Estimates from a network trained on simulations for possibly hypothetical materials (not calculations):

Compound, Symmetry, System, Theory, Remark, Result
Rb5Be2I10Br, "P21/c, #14", -, ML-r2SCAN and r2SCAN+rVV10, -, static εr 6.6
Cs3Ir2O8(001), "P2/m, #10", -, ML-RPBE, -, Ead of H using RPBE -1.39 eV
AlTa4Se8, "P21/c, #14", -, ML-r2SCAN+rVV10, -, B0 75 GPa
TiS, P-3c1, -, ML-r2SCAN+rVV10, -, modulus of elasticity in shear 91 GPa
Ni (001)/Ta2C (01−11) (anti-CdI2 type) interface, -, -, ML-r2SCAN+rVV10, this method failed a lab check, interface separation energy 4.52 J/m²
Sc4Ti3O12, "Pc, #7", point defect H_i, ML-DD-RSH-CAM, further charges may be stable, transition level ε(1+/0) measured from the VBM 4.42 eV
Ba15Al6Ag4Au2S3, P2/c, -, ML-r2SCAN+rVV10, -, B0 27.4 GPa
SrYbMnI3, "P-3m1, #164", -, ML-DFT-HSE06, -, predicted bandgap 1.68 eV
Y2CBr2, "R-3m, #166", -, ML-HSE06+D3, -, formation enthalpy -1.53 eV atom⁻¹
Na2CdTiSe4(230), "Pc, #7", -, ML-r2SCAN+rVV10, -, E_surf 0.35 J/m²
P-4m2 InGaSb2 (100) [zincblende (110)]/Fm-3m BaF2 (110) stack, -, -, ML-r2SCAN+rVV10 with HSE06 band edges, -, valence band step from BaF2 to InGaSb2 5.86 eV
RuPSe, "P21/c, #14", "point defect N_Se, at the chemical potential limit most favorable to the defect", ML-r2SCAN with HSE06 band edges, further charges may be stable, ΔHf (EF = E_VBM + Eg/2) 3.42 eV